GaAs/AlAsSb (12.5% Sb), coherently strained to (001)-oriented AlP was studied in ML-HSE06+SOC (remark: this method failed a lab check), where its conduction band step from GaAs to AlAs0.875Sb0.125 equals -0.50 eV. MnNi2Pt3 in Cmmm was studied in ML-DFT-r2SCAN, where its Drude plasma frequency equals 5.04 eV. Fm-3m NaBr(100)/I4/mmm PbF4(001) was studied in ML-r2SCAN+rVV10 (remark: this method failed a lab check), where its work of interfacial separation equals 0.37 J m-2. amorphous GaGeS (atomic ratio Ga:Ge:S = 11:12:77) was studied in ML-r2SCAN+D3 (remark: a learned potential made the glass), where its ΔE_form equals -0.22 eV atom⁻¹. The (010) face of Co3In3P4 in Pm, #6 was studied in ML-r2SCAN+rVV10, where its workfunction equals 4.51 eV. Within ML-r2SCAN+rVV10 with HSE06 band edges, Mg on the Al site in CdInAlSe4 in I-4, #82 (remark: further charges may be stable) is found to have a (0/−1) acceptor level above the valence band of 0.47 eV. amorphous Ag39Si38B23 oxide was studied in ML-r2SCAN+rVV10 (remark: a learned potential made the glass), where its dens. equals 4.02 g/cc. a Fm-3m Na2O(111)/Fd-3m Si(111) junction, fit 2 was studied in ML-r2SCAN+rVV10 with HSE06 band edges, where its valence band step from Si to Na2O equals -0.57 eV. Within ML-r2SCAN+rVV10, Rb3PaSe4 in Cmmm, #65 is found to have an effective mass of electrons of 8.8 mₑ. Within ML-r2SCAN+rVV10, Sr5OS4 in I4 is found to have a shear elastic modulus of 35.1 GPa. Within an ML model of a learned potential, amorphous Si28.4La6.3Sc2.2O50.5N12.6 is found to have a dens. of 3.29 g/cc. a R3m BaTiO3(11-20)/Fm-3m LiH(100) junction was studied in ML-r2SCAN+rVV10 with HSE06 band edges, where its valence band step from LiH to BaTiO3 equals -2.32 eV.